* iron arsenide (Pnma, no. 62): ML-r²SCAN, quasi-harmonic to first order mean linear thermal expansion coefficient at 300 K from r2SCAN 12.3 ppm/°C
* Nb<sub>2</sub>Ag (Pmn2<sub>1</sub>, no. 31): ML-r²SCAN, quasi-harmonic to first order mean linear thermal expansion coefficient at 300 K from r2SCAN 9.2 ppm/°C
* Sr<sub>3</sub>In<sub>7</sub>B<sub>3</sub>N<sub>12</sub> (P2<sub>1</sub>/m, no. 11): ML-r²SCAN, quasi-harmonic to first order mean linear thermal expansion coefficient at 300 K from r2SCAN 7.5 ppm/°C
* BaBiO3 (P21/c): ML-r²SCAN mean linear CTE at 300 K 11.8 ppm/°C
* YPdTa (F-43m, no. 216): ML-r²SCAN, quasi-harmonic to first order mean linear thermal expansion coefficient at 300 K from r2SCAN 8.3 ppm/°C
* CaGa2SnAs4 (I-42m): ML-r²SCAN, quasi-harmonic to first order mean linear thermal expansion coefficient at 300 K from r2SCAN 7.4 ppm/°C
* ZrUSnC<sub>3</sub> (P3m1, no. 156): ML-r²SCAN, quasi-harmonic to first order mean linear thermal expansion coefficient at 300 K from r2SCAN 7.0 ppm/°C
* MnScO3 (P63cm): ML-r²SCAN+U mean linear CTE at 300 K 7.5 ppm/°C
* MoGe (I4<sub>1</sub>/amd, no. 141): ML-r²SCAN, quasi-harmonic to first order mean linear thermal expansion coefficient at 300 K from r2SCAN 8.7 ppm/°C
* Rh<sub>3</sub>Tl<sub>2</sub>S<sub>2</sub> (R-3m, no. 166): ML-r²SCAN+rVV10, quasi-harmonic to first order mean linear thermal expansion coefficient at 300 K from r2SCAN 14.9 ppm/°C
* Mg<sub>2</sub>Ag<sub>6</sub>Ga (P4<sub>2</sub>/mnm, no. 136): ML-r²SCAN, quasi-harmonic to first order mean linear thermal expansion coefficient at 300 K from r2SCAN 20.7 ppm/°C
* Sr5CaGa2 (Pmmm): ML-r²SCAN mean linear CTE at 300 K 19.8 ppm/°C